Estimates for ideal, clean interfaces

P21/m HfSe3(001) on R-3m RbLuSe2(0001) / ML-r2SCAN+rVV10 / work of separation per unit area 0.33 J m⁻²
NdZn(111) (Pm-3m)/Ru(0001) (P6_3/mmc) stack / ML-r2SCAN+rVV10 / work of separation per unit area 3.56 J m⁻²
HoHg(110) (Pm-3m)/MgGeO3(110) (C2/c) stack / ML-r2SCAN+rVV10 (remark: this method failed a lab check: work of separation) / work of separation per unit area 1.75 J m⁻²
W5Si3(110) (I4/mcm)/PbSe(110) (Fm-3m) stack / ML-r2SCAN+rVV10 (remark: this method failed a lab check: work of separation) / work of separation per unit area 1.84 J m⁻²
I4/mmm WSi2(101) on Fm-3m Th(111) / ML-r2SCAN+rVV10 / work of separation per unit area 3.39 J m⁻²
ScAl3(111) (Pm-3m)/AlInP2(100) (P-4m2) [zincblende (110)] stack / ML-r2SCAN+rVV10 (remark: this method failed a lab check: work of separation) / work of separation per unit area 1.49 J m⁻²
Fd-3m LaPt2(111) on P63/mmc BaNiO3(10-10) / ML-r2SCAN+rVV10 (remark: this method failed a lab check: work of separation) / work of separation per unit area 3.03 J m⁻²
I4/mmm In(001) on R-3m BaSiF6(11-20) / ML-r2SCAN+rVV10 (remark: this method failed a lab check: work of separation) / work of separation per unit area 0.25 J m⁻²
Y2BiO2(001) (I4/mmm)/Na2S(111) (Fm-3m) stack / ML-r2SCAN+rVV10 (remark: this method failed a lab check: work of separation) / work of separation per unit area 0.58 J m⁻²
ScAl3(111) (Pm-3m)/CaSnF6(11-20) (R-3) stack / ML-r2SCAN+rVV10 (remark: this method failed a lab check: work of separation) / work of separation per unit area 1.97 J m⁻²
C2/c Ta6S(10-1) on P-421c Pd4S(001) / ML-r2SCAN+rVV10 / work of separation per unit area 4.41 J m⁻²
Cu(111) (Fm-3m)/PbSe(110) (Fm-3m) stack / ML-r2SCAN+rVV10 (remark: this method failed a lab check: work of separation) / work of separation per unit area 1.28 J m⁻²